Calculated results with some random noise added

hexagonal GaN, Cd–S defect pair (CdGa–SN)
functional: approximate HSE06
binding energy (positive if they attract) (Fermi level at mid-gap): 0.57 eV

monoclinic HfO2, Ti–O defect pair (Ti_Hf–O_i)
functional: approximate HSE06
transition level above valence band (0/-2): 2.55 eV

4H-SiC, P–P defect pair (PSi–PSi)
functional: approximate HSE06
binding energy (positive if they attract) (P_Si(+1) + P_Si(+1) → P_Si–P_Si(+2)): 0.05 eV

β-Ga2O3 (C2/m), Cl–Sn defect pair (ClO–SnGa)
functional: approximate HSE06
binding energy (positive if they attract) (Fermi level at the host's own trapped hole's level): -0.47 eV

diamond cubic Si (Fd-3m), C on Si's site next to Zn on Si's site
functional: approximate HSE06
binding energy (positive if they attract) (C_Si(0) + Zn_Si(-1) → C_Si–Zn_Si(-1)): 0.97 eV

corundum (Al2O3), Hf–Y defect pair (HfAl–YAl)
functional: approximate HSE06
transition level above valence band (+1/0): 6.01 eV

monoclinic ZrO2 (P21/c), Ca–Hf defect pair (CaZr–HfZr)
functional: approximate HSE06
remark: the host may rearrange around Ca_Zr–Hf_Zr(0); the host may rearrange around Ca_Zr(0)
binding energy (positive if they attract) (Ca_Zr(0) + Hf_Zr(0) → Ca_Zr–Hf_Zr(0)): -0.24 eV

low quartz (SiO2), Ge–vacancy defect pair (GeSi–VO)
functional: approximate HSE06
binding energy (positive if they attract) (Ge_Si(-1) + v_O(0) → Ge_Si–v_O(-1)): 1.6 eV

monoclinic ZrHfO4 (Pc), vacancy–vacancy defect pair (VO–VO), ordered alloy
functional: approximate HSE06
transition level above valence band (+2/+1): 3.95 eV